crystal & space group & system & theory & remark & result \\
\hline
La₂Cu₇Al & P-4m2, No. 115 & - & ML-r2SCAN meta-GGA & - & bulk modulus 92 GPa \\
Ni₄GaSb₁₂ & Im-3, No. 204 & - & ML-r2SCAN+rVV10 & - & predicted band gap 0.00 eV \\
InAs/CdSe interface, strained to AlAs₀.₅₆₂₅Sb₀.₄₃₇₅ (001) & - & - & ML-HSE06 + SOC & this method failed a lab check & hole barrier from the first layer into the second 0.85 eV \\
ordered GaSb₀.₂₅P₀.₇₅ & P-43m, No. 215 & Sb on the Ga site (SbGa) & ML-DD-RSH-CAM & further charges may be stable & transition level above valence band (+1/0) 0.98 eV \\
MgTi₃ZnO₈ & C2/m, No. 12 & Sb-for-Ti substitution (SbTi) & ML-HSE06 hybrid DFT & further charges may be stable & transition level above valence band (0/-1) 4.02 eV \\
Pd & Fm-3m & dilute Se solute & ML-r2SCAN meta-GGA & - & heat of solution from its element -0.06 eV \\
ZrO$_{2}$-La$_{2}$O$_{3}$-Nb$_{2}$O$_{5}$ glass (21.7 mol% La$_{2}$O$_{3}$ and 18.2 mol% Nb$_{2}$O$_{5}$, balance ZrO$_{2}$) & - & - & ML-r2SCAN meta-GGA & a learned potential made the glass & static dielectric constant 23.8 \\
a-TiO₂–SiO₂ (66 mol% TiO₂, 34 mol% SiO₂) & - & - & ML-r2SCAN meta-GGA & a learned potential made the glass & static dielectric constant 14.0 \\
RbCaP3O9 & P-6c2 & - & ML-r2SCAN meta-GGA & - & static permittivity 5.26 \\
CuZn (110)/In₂O₃ (01−12) (corundum structure) interface & - & - & ML-r2SCAN+rVV10 & this method failed a lab check & work of separation 1.62 J/m² \\
a-In₁₇Se₄₉S₃₄ (at.%) & - & - & ML-r2SCAN+rVV10 & a learned potential made the glass & formation energy -0.17 eV/atom \\
Sc₃Ga₄Al₂ & C2/m, No. 12 & - & ML-r2SCAN meta-GGA & - & plasma frequency 3.92 eV \\
CsCuCeS₃ & P-62m, No. 189 & - & ML-r2SCAN+rVV10 & - & mean electron mass 39 m_e \\
HfSc₄TiSi₄ & P4/m, No. 83 & (310) surface & ML-r2SCAN meta-GGA & - & work function 3.66 eV \\
Cs3GdO3 & C2/m & - & ML-r2SCANh & - & energy of formation -2.08 eV/atom \\
MgZn₂CdGe₄P₈ & P2₁/m, No. 11 & - & ML-r2SCAN+rVV10 & - & energy of formation -0.24 eV/atom \\